Provenance: each value below was estimated by a machine-learned model emulating the named method, and none was calculated or measured. Some random noise has been added.

The table lists the estimated HSE06 association energy (neutral defects, isolated defects minus complex) for a tellurium–vacancy defect pair (Te_F–V_Ca) in cubic calcium fluoride as about 6.1 eV.
In estimated r2SCAN, the best-site segregation energy (interface minus semiconductor interior) associated with a single B atom replacing Ge at the junction of Mo₃Ge and Ge(110) (remark: an idealized interface) is -0.6 eV.
We consider the TiB₂/Si(111) heterointerface hosting the Zn_i defect (remark: an idealized interface), for which the estimated r2SCAN segregation energy (best interface site versus semiconductor bulk, negative values favour pile-up) is -1.6 eV.
For boron in an interstitial position neighboring substitutional yttrium in diamond-cubic Ge (Fd-3m, cubic), the binding energy (positive if they attract) (between neutral defects) at the estimated HSE06 level of theory is 3.2 eV.
The estimated r2SCAN result for the interfacial work of separation (both surfaces relaxed, impurity retained by the one that binds it more strongly) of Co(0001) in contact with ThO₂(111) across an interface containing O at an areal density of 5.3 nm^-2 (remark: not checked against measurements) is about 0.7 J/m².
At the estimated r2SCAN level, the minimum segregation energy (interface minus semiconductor interior, at the most favourable site) for an interstitial Nb atom placed at the TaCr₂-on-Si(111) interface (remark: an idealized interface) is -2.80 eV.
For the P-on-Si substitution at the a-Al₀.₅Ca₀.₅O₀.₉₁N₀.₂₃/Si₃Ge(001) interface (remark: an idealized interface; a learned potential made the glass), the interface segregation energy (lowest-energy interface site minus semiconductor bulk site) at the estimated r2SCAN level of theory is about -0.1 eV.
In the case of ML WSe₂ with one vanadium atom in place of a host W atom sitting right next to vanadium occupying one W site, the binding energy (separated minus paired, all defects neutral) from estimated HSE06 is 0.73 eV.
Checked the estimated HSE06 binding energy (positive if they attract) (between neutral defects) for the molybdenum-zinc pair (MoSi–ZnSi) in Si (silicon) and got 0.3 eV.
Result for W at an interstitial site neighboring As substituting for N in 2H-AlN, estimated HSE06 level, association energy (positive means attraction) for neutral defects: 1.62 eV.
Modelling N_O-O_i in alpha-Al2O3 (No. 167) with estimated HSE06, one finds that the pairing energy for neutral pair from neutral constituents (energy cost of separating the pair) is 0.92 eV.
For a system consisting of a copper–sulfur defect pair (Cu_Ge–S_i) in α-quartz germanium dioxide (P3121), the estimated HSE06 complex binding energy (neutral defects, positive = bound) is about 4.1 eV.
What does estimated HSE06 give for the binding energy (positive if they attract) (between neutral defects) of a F–F defect pair (F_i–F_i) in zinc blende Si0.5Ge0.5 (F-43m, long-range-ordered alloy)? 1.32 eV.
The estimated r2SCAN value of the work of separation (relaxed separated slabs minus the joined interface, per unit area, with the impurity on its preferred side) for Ta₂C(011̄1) covered first with 7.2e14 atoms/cm² of B and then with Y(0001) (remark: not checked against measurements) is 3.7 J/m².
The value we adopt for the estimated HSE06 E_b (neutral pair from neutral constituents, positive means attraction) of a Hf interstitial neighboring a Ta interstitial (Hf_i–Ta_i) in germanium (Ge) is 2.1 eV.
Based on estimated r2SCAN, the segregation energy (energy change on moving the dopant from inside the semiconductor to its most stable interface site) for Sn at a site normally held by Si at the interface that SiGe₃(001) forms with a-SiO₂ (remark: an idealized interface; a learned potential made the glass) is estimated at about -0.5 eV.
Evaluating the pair binding energy (neutral pair from neutral constituents, > 0 is attractive) for Ta on Al's site next to interstitial H in α-Al2O3 (R-3c) with estimated HSE06 gives 2.5 eV.
